Machine-learning estimates, not calculations

- rutile (titanium dioxide), defect pair of Mn at an interstitial site and Ga replacing Ti: ML-HSE06 (remark: shallow levels aren't counted) (4+/3+) CTL above the VBM 0.18 eV
- zinc-blende GaSb in F-43m, Sc on Ga's site next to interstitial Ga: ML-predicted HSE06 (remark: shallow levels aren't counted) (3+/1+) CTL above the VBM 0.11 eV
- monoclinic gallium oxide, defect pair of Mn at an interstitial site and Nb replacing Ga: ML-predicted HSE06 (remark: shallow levels aren't counted) (3+/2+) CTL above the VBM 2.34 eV
- 4H-silicon carbide in No. 186, defect pair of Mg replacing C and Ga replacing Si: ML-estimated HSE06 (remark: shallow levels aren't counted) (1−/2−) CTL above the VBM 2.23 eV
- cubic scandium oxide, defect pair of Cl at an interstitial site and Al replacing Sc: ML-HSE06 (remark: shallow levels aren't counted) (2+/1+) CTL above the VBM 0.51 eV
- CdTe (cadmium telluride), defect pair of C replacing Te and Br replacing Te: ML-HSE06 (remark: shallow levels aren't counted) (1+/1−) CTL above the VBM 0.28 eV
- theta-alumina, defect pair of Sn replacing Al and N replacing O: estimated HSE06 (remark: shallow levels aren't counted) (2+/1+) CTL above the VBM 0.49 eV
- tetragonal tin monoxide, defect pair of a vacancy on the Sn sublattice and Fe replacing Sn: estimated HSE06 (remark: shallow levels aren't counted) (0/1−) CTL above the VBM 0.14 eV
- diamond (carbon), defect pair of a Pd substitutional and a Ni substitutional: ML-estimated HSE06 (remark: shallow levels aren't counted) (2+/1+) CTL above the VBM 0.18 eV
- 2H-WS2 in P63/mmc, N on S's site next to Ti on W's site: ML-estimated HSE06 (remark: shallow levels aren't counted) (0/1−) CTL above the VBM 0.06 eV
- cubic Y2O3 in Ia-3, Zn on Y's site next to Zr on Y's site: ML-predicted HSE06 (remark: shallow levels aren't counted) (2−/3−) CTL above the VBM 5.6 eV
- Si (silicon), defect pair of C at an interstitial site and a P substitutional: surrogate HSE06 (remark: shallow levels aren't counted) (0/1−) CTL above the VBM 0.89 eV